Estimated by a model fitted to DFT

ML-HSE run on bixbyite In2O3 (Ia-3), Mg_In–Cl_i pair finished: pairing energy for Mg_In⁻ + Cl_i⁺ -> (Mg_In-Cl_i)⁰ (energy released on pairing) = 0.92 eV
estimated HSE run on monoclinic HfO2, Li_Hf–Ta_Hf pair finished: pairing energy for EF at midgap (energy released on pairing) = 0.94 eV
ML-predicted HSE run on B4 ZnO, Ag_Zn–Co_i pair finished: pairing energy for Ag_Zn⁻ + Co_i⁺ -> (Ag_Zn-Co_i)⁰ (energy released on pairing) = 0.91 eV
ML-predicted HSE run on alpha-quartz SiO2 (P3221), F_O–Na_i pair (remark: shallow levels aren't counted) finished: trap level Et − Ev (2+/0) = 3.79 eV
estimated r²SCAN run on SiC (P63mc), N migration by the vacancy mechanism, 4H, on Si's site, paired with a vacancy of Si, charge -1 finished: migration barrier = 5.9 eV
ML-predicted HSE run on diamond (C), S_C–N_i pair (remark: shallow levels aren't counted) finished: acceptor ionization energy (0/-) = 4.62 eV
ML-estimated HSE run on α-quartz GeO2 (P3121), Mo on Ge's site next to interstitial Li (remark: shallow levels aren't counted) finished: trap depth Ec − Et (2+/+) = 3.1 eV
surrogate HSE run on θ-Al2O3, C_O–Co_i pair finished: pairing energy for neutral pair from neutral constituents (energy released on pairing) = 3.5 eV
estimated HSE run on beta-Ga2O3 (C2/m), Si on Ga's site next to interstitial Ni finished: pairing energy for Fermi level at the host's own trapped hole's level (energy released on pairing) = -0.78 eV
estimated HSE run on monoclinic ZrO2 (P21/c), K on Zr's site next to La on Zr's site (remark: shallow levels aren't counted) finished: trap level Et − Ev (+/0) = 0.7 eV
ML-estimated r²SCAN run on zinc-blende GaAs (F-43m), yttrium diffusing interstitially, charge state +3 finished: migration barrier = 1.55 eV
ML-predicted HSE run on wurtzite GaN (P63mc), V_N–V_N pair (remark: shallow levels aren't counted) finished: trap level Et − Ev (2+/+) = 2.4 eV